Surrogate-model predictions

| Crystal | Symmetry | Case | Method | Remark | Result |
|---|---|---|---|---|---|
| zinc-blende CdTe | - | nearest-neighbour configuration of Cu occupying one Cd site and the C-on-Te substitution | estimated HSE06 | - | complex binding energy for total charge -1 0.06 eV |
| zinc-blende GaAs | - | complex of silver in place of one gallium atom and an arsenic atom occupying a gallium site | surrogate HSE06 | - | binding energy (positive if they attract) (between neutral defects) 1.72 eV |
| ZrO2 | P42/nmc | Na interstitial, q = +1, tetragonal | estimated r2SCAN | - | migration energy 1.98 eV |
| monoclinic HfO2 | - | interstitial Ba atoms [+2] | ML-predicted r2SCAN | - | rate-limiting migration barrier 2.17 eV |
| rutile SnO2 | - | C_Sn-Ca_Sn pair | surrogate HSE06 | shallow levels aren't counted | thermodynamic charge transition level (-1/-2) from the valence band 1.71 eV |
| bixbyite Y2O3 | - | F on O's site next to interstitial N | ML-predicted HSE06 | shallow levels aren't counted | thermodynamic 0/-1 level above the valence band 3.51 eV |
| fluorite CeO2 | - | P_Ce substitutional defect paired with substitutional Ta on the Ce site at nearest-neighbour distance | surrogate HSE06 | - | complex binding energy, P_Ce(+2) + Ta_Ce(+1) → P_Ce–Ta_Ce(+3) 0.44 eV |
| SnO | P4/nmm | tungsten migration by the interstitial mechanism, tetragonal, charge +2 | ML-estimated HSE06 | - | kinetic barrier to long-range diffusion 1.19 eV |
| 4H-SiC | - | La on the C sublattice directly beside a single C vacancy | surrogate HSE06 | - | Fermi-level-dependent binding energy at the conduction band's bottom 2.3 eV |
| MgO | Fm-3m | first-neighbour pair formed by the Se-on-O substitution and a single Cl interstitial | ML-estimated HSE06 | shallow levels aren't counted | transition level below conduction band (+3/+2) 6.07 eV |
| zinc-blende ZnTe | - | interstitial vanadium diffusion, doubly positive | ML-HSE06 hybrid DFT | - | migration barrier 1.28 eV |
| diamond-cubic Ge | - | As_Ge-Cl_i complex | surrogate HSE06 | - | binding energy for E_F pinned at the valence band's top -0.15 eV |